# A fitted model's guesses

ML-r²SCAN run on LiN4Sr2Tc in P21/m, (001) surface, from the bulk band edges finished: VBM depth below vacuum = 3.3 eV
ML-r²SCAN run on WIr contact to O-terminated diamond(110) finished: interfacial energy γ = 0.4 J m-2